# Predictions of a model fitted to DFT for materials that may not exist

With ML-r²SCAN, we obtain for V_{Ir}[0] in PtIr3 (space group Pm-3m) (under iridium-rich conditions) a formation energy of 1.14 eV.